| crystal | space group | system | method | remark | result |
|---|---|---|---|---|---|
| (001) orthorhombic NaKCdP2O7 surface | No. 26 | from the bulk band edges | ML-HSE06 | - | valence band maximum below the vacuum level 7.30 eV |
| orthorhombic KO(010)/cubic SiC2N4(110) | - | - | ML-r²SCAN+rVV10 with HSE06 band edges | - | VBO (KO relative to SiC2N4) 2.04 eV |
| amorphous Ga-Si-Te-As (29 at.% Si, 25 at.% Te and 6 at.% As, balance Ga) | - | - | an ML model of a learned potential | - | specific mass 4.66 g/cm^3 |
| Ta4Ti2Ag3Ir9 | P-42m | - | ML-r2SCAN | - | B_0 245 GPa |
| monoclinic Na5Sc5Zn5Ni3O21 | No. 8 | - | ML-r2SCAN | - | elastic shear modulus 57 GPa |
| amorphous La0.8Nb0.2O1.7/4H-SiC heterojunction | - | - | ML-r²SCAN with hybrid band edges | a learned potential made the glass; this method failed a lab check | conduction band offset (La0.8Nb0.2O1.7 minus 4H-SiC) 0.13 eV |
| PtFY | P213 | (100) surface | ML-r²SCAN+rVV10 | - | valence band maximum below the vacuum level 4.01 eV |
| triclinic BaMg2(BO3)2 | No. 2 | - | ML-r2SCAN | without LO-TO splitting | highest-frequency Γ mode without LO–TO splitting 1332 cm-1 |
| tetragonal ordered Hf2Se1.5S1.5 | No. 122 | - | ML-HSE06 | - | estimated energy gap 0.00 eV |
| crystalline MoBa gate on amorphous Al2O3, with 4.5 interfacial O atoms per nm² | - | - | ML-r2SCAN | a learned potential made the glass; this method failed a lab check | effective metal work function 3.02 eV |
| rhombohedral RbHoSe2(10-14)/orthorhombic La4O4Se3(110) | - | - | ML-r²SCAN+rVV10 with HSE06 band edges | 4f levels left out | VBO (RbHoSe2 relative to La4O4Se3) 0.37 eV |
| MoRh3 on top of diamond(100) | - | - | ML-r²SCAN with HSE06 band edges | this method failed a lab check | n-type barrier height 4.36 eV |
| monoclinic LiAl2TcO5 | No. 4 | - | ML-r²SCAN+U | without LO-TO splitting | highest-frequency Γ mode without LO–TO splitting 836 cm-1 |
| Cmcm Fe3Al2Si4(010) on C2/m Ir3Sn4(100) | - | - | ML-r²SCAN+rVV10 | this method failed a lab check | work of separation per unit area 3.37 J/m2 |
| rhombohedral BiAlO3 | No. 161 | Cu at an interstitial site | an ML model of the study of a defect (r²SCAN, against HSE06's band edges) | further charges may be stable | defect formation energy for a midgap Fermi level, minimized over the allowed atomic chemical potentials 3.11 eV |
| NaAlSn5 | P1 | at 300 K | ML-r²SCAN+rVV10 | - | lattice thermal conductivity κ_l in the absence of isotopic disorder 1.05 W m-1 K-1 |